Surrogate-model predictions

Within ML-r2SCAN+rVV10, Cmcm HfGe2(001) on R-3m CuRhO2(10-14) (remark: this method failed a lab check: work of separation) is found to have a work of separation of 2.7 J/m². Within ML-r2SCAN+rVV10, hexagonal Co(10-10) on top of cubic NiAl(110) is found to have a work of separation of 3.7 J/m². Within ML-r2SCAN+rVV10, P-6m2 TaN(10-10) on P-3m1 Ti2O(01-11) is found to have a work of separation of 3.6 J/m². a Pb(111)/MnP-type PdSi(111) stack was studied in ML-r2SCAN+rVV10 (remark: this method has passed no lab check, and failed one on pairs that react), where its work of separation equals 1.4 J/m². L12 NbIr3(111) on top of hexagonal SrAg5(11-21) was studied in ML-r2SCAN+rVV10, where its work of separation equals 2.8 J/m². rhombohedral ZnPdF6(01-12) on top of orthorhombic Si2N2O(110) was studied in ML-r2SCAN+rVV10, where its work of separation equals 2 J/m². Within ML-r2SCAN+rVV10, C15 YRh2(110) on top of marcasite-type NiSb2(110) is found to have a work of separation of 3.2 J/m². Fm-3m YB12(110) on Pm-3m YbHg(100) was studied in ML-r2SCAN+rVV10, where its work of separation equals 3.2 J/m². hexagonal Hf5Si3(10-10) on top of orthorhombic SrNbO3(010) was studied in ML-r2SCAN+rVV10, where its work of separation equals 2.6 J/m². Within ML-r2SCAN+rVV10, Cd(0001) on IrO2(100) (rutile structure) (remark: this method has passed no lab check, and failed one on pairs that react) is found to have a work of separation of 1.8 J/m². Within ML-r2SCAN+rVV10, a Ru(0001)/orthorhombic perovskite-type CaZrO3(001) stack (remark: this method failed a lab check: a work of adhesion's change between two substrates) is found to have a work of separation of 1.7 J/m². Pnma ZrPtGe(100) on Fddd TiSi2(010) was studied in ML-r2SCAN+rVV10, where its work of separation equals 3.3 J/m². Within ML-r2SCAN+rVV10, fcc Au(111) on top of tetragonal Hf2Ge(112) is found to have a work of separation of 3.6 J/m². antiperovskite Ti3AlN(110) on top of fcc Pt(111) was studied in ML-r2SCAN+rVV10, where its work of separation equals 5.9 J/m². Within ML-r2SCAN+rVV10, chalcopyrite CuAlTe2(110) on top of cubic NbRuSb(110) is found to have a work of separation of 2 J/m². anti-Ruddlesden-Popper Ca4P2O(001) on top of cubic SiC2N4(100) was studied in ML-r2SCAN+rVV10, where its work of separation equals 0.7 J/m². P-62m Pd2Si(0001) on P6/mmm Li3N(11-20) was studied in ML-r2SCAN+rVV10 (remark: this method failed a lab check: work of separation), where its work of separation equals 2.3 J/m². Within ML-r2SCAN+rVV10, tetragonal Pd4Se(001) on top of MAX-phase Zr2InN(0001) is found to have a work of separation of 4.8 J/m². trigonal SrZn2As2(0001) on top of trigonal BaMg2Bi2(0001) was studied in ML-r2SCAN+rVV10, where its work of separation equals 0.9 J/m². Within ML-r2SCAN+rVV10, a Na(110)/Zr-terminated orthorhombic perovskite-type SrZrO3(101) stack (remark: this method failed a lab check: a work of adhesion's change between two substrates) is found to have a work of separation of 0.7 J/m². orthorhombic CaMnO3(010) on top of rhombohedral Ga2O3(01-12) was studied in ML-r2SCAN+rVV10, where its work of separation equals 2.9 J/m². Within ML-r2SCAN+rVV10, Im-3m W(110) on P42/nmc Nb4O5(101) is found to have a work of separation of 3.2 J/m². hexagonal SrAg5(0001) on top of cubic BaSnO3(100) was studied in ML-r2SCAN+rVV10 (remark: this method failed a lab check: work of separation), where its work of separation equals 1.9 J/m². fcc Ni(100) on top of D022 NbGa3(112) was studied in ML-r2SCAN+rVV10, where its work of separation equals 3.9 J/m². Pnma IrSi(011) on Pm-3m LiTl(100) was studied in ML-r2SCAN+rVV10, where its work of separation equals 2.1 J/m². P21/m TaSe3(10-2) on Fm-3m KI(110) was studied in ML-r2SCAN+rVV10 (remark: this method failed a lab check: work of separation), where its work of separation equals 0.2 J/m². P63/mmc C(0001) on C2/m CuAl(10-1) was studied in ML-r2SCAN+rVV10, where its work of separation equals 0.4 J/m². Cmcm LaRh(010) on Pbca ZnSb(010) was studied in ML-r2SCAN+rVV10 (remark: this method failed a lab check: work of separation), where its work of separation equals 1.5 J/m². Within ML-r2SCAN+rVV10, cubic Mo3Ga(100) on top of B2 TiRe(100) is found to have a work of separation of 6.1 J/m². Within ML-r2SCAN+rVV10, cubic FeNi3(111) on top of tetragonal Sn(110) is found to have a work of separation of 2.6 J/m². an Ir(001)/orthorhombic perovskite-type LaScO3(100) stack was studied in ML-r2SCAN+rVV10 (remark: this method failed a lab check: a work of adhesion's change between two substrates), where its work of separation equals 2.1 J/m². Within ML-r2SCAN+rVV10, Pm-3m ThTe(111) on Fm-3m Fe3Si(100) is found to have a work of separation of 2.8 J/m².